formula, symmetry, case, theory, antisite pair formation energy (nearby sites) [eV]
BaNi4, #139, "nickel–barium anti-site defect pair, charge: 0", ML-r2SCAN meta-GGA, 4.4
Zr4Os2C, #227, "osmium–zirconium anti-site defect pair, charge: 0", ML-r2SCAN meta-GGA, 3.0
ZrSc3AlV, #51, "aluminum–vanadium anti-site defect pair, charge: 0", ML-r2SCAN meta-GGA, 0.1
NbW2, #227, "tungsten–niobium anti-site defect pair, charge: 0", ML-r2SCAN meta-GGA, 0.7
BaSi2Te5, #227, "barium–tellurium anti-site defect pair, charge: 0", ML-r²SCAN+rVV10, 2.7
Hf3GeO8, #121, "germanium–hafnium anti-site defect pair, charge: 0", ML-r2SCAN meta-GGA, 1.4
magnesium cyanamide (MgCN2), #166, "carbon–nitrogen anti-site defect pair, charge: 0", ML-r2SCAN meta-GGA, 3.2
Ca8CuSn2, #12, "tin–calcium anti-site defect pair, charge: 0", ML-r2SCAN meta-GGA, 2.1
BaPbF6, R-3, "Pb and Ba on each other's sites, charge: 0", ML-r2SCAN meta-GGA, 3.1
scandium oxyorthosilicate (Sc2SiO5), #15, "silicon–scandium anti-site defect pair, charge: 0", ML-r2SCAN meta-GGA, 3.1
Sr2Al2Ag9Pd7, #38, "strontium–aluminum anti-site defect pair, charge: 0", ML-r2SCAN meta-GGA, 1.8
AgBiMo4O14, I4, "Ag and Bi on each other's sites, charge: 0", ML-r2SCAN meta-GGA, 0.2
Er2WO6, #13, "tungsten–erbium anti-site defect pair, charge: 0", ML-r2SCAN meta-GGA, 2.7
ScAl2CON, #166, "aluminum–carbon anti-site defect pair, charge: 0", ML-r2SCAN meta-GGA, 9.7
Ta2Ti7Fe3N6, #71, "tantalum–titanium anti-site defect pair, charge: 0", ML-r2SCAN meta-GGA, -0.1
KLuZnTe3, Cmcm, "Zn and K on each other's sites, charge: 0", ML-r²SCAN+rVV10, 2.5